Surrogate-model predictions

According to ML-estimated HSE06, a La–I defect pair (La(In)–I(P)) in zinc-blende indium monophosphide has a complex binding energy (energy released on pairing) for Fermi level at the valence band maximum of 0.11 eV. At the ML-estimated HSE06 level, a F–Te defect pair (Fᵢ–Te(O)) in monoclinic hafnium zirconate [Pc] (atomically ordered alloy) shows a complex binding energy (energy released on pairing) for (Te(O)-Fᵢ)⁻¹ formed from Te(O)⁰ + Fᵢ⁻¹ of 0.67 eV. According to estimated HSE06, La on Hf's site next to Re on Hf's site in HfO2 [Pca21] has a complex binding energy (energy released on pairing) for (La(Hf)-Re(Hf))⁻² formed from La(Hf)⁻¹ + Re(Hf)⁻¹ of 0.12 eV. According to surrogate HSE06, a S–Ga defect pair (S(N)–Ga(O)) in sinoite (disilicon dinitride oxide) has a complex binding energy (energy released on pairing) for (Ga(O)-S(N))⁺³ formed from Ga(O)⁺² + S(N)⁺¹ of -0.7 eV.